formula  space group  case  functional  remark  result
scheelite WCaO4  -  Sb at the O position (Sb_O)  ML-r2SCAN with HSE06 band edges  further charges may be stable  (-1/0) defect level above the top of the valence band 3.76 eV
PdCoO2 contact on c-BN (110)  -  -  ML-DFT-r2SCAN  -  interface energy -0.01 J/m2
BaY2SnSe6 (barium yttrium tin selenide)  Ima2  La at the Ba position (La_Ba)  ML-DD-RSH-CAM  further charges may be stable  (0/+1) defect level above the top of the valence band 2.10 eV
Hf2Pd contact on AlGaSb2 (110)  -  -  ML-r2SCAN with HSE06 band edges  this method failed a lab check  n-type Schottky barrier height 0.33 eV